Machine-learning estimates, not calculations

polar orthorhombic HfO2, Al on the Hf sublattice and Se substituting for O side by side
functional: ML-HSE06
remark: shallow levels aren't counted
transition level above valence band (+5/+3): 1.16 eV

β-Ga2O3, C in place of one O atom paired with Mn at a Ga site
functional: surrogate HSE06
remark: shallow levels aren't counted
transition level above valence band (+4/+3): 1.64 eV

4H-SiC [P63mc], single As atom replacing Si as a nearest neighbour of substitutional Pt on the C site
functional: surrogate HSE06
remark: shallow levels aren't counted
energy of the +3/+2 transition above the valence band top: 0.14 eV

beta-Si3N4, Al on the Si site next to substitutional Re on the Si sublattice
functional: ML-predicted HSE06
remark: shallow levels aren't counted
ε(0/-1) above the valence band maximum: 3.44 eV

alpha-quartz SiO2 [#154], defect pair of an arsenic substitutional on silicon and interstitial vanadium
functional: surrogate HSE06 hybrid DFT
remark: shallow levels aren't counted
(0/-1) level relative to the valence band maximum: 6.68 eV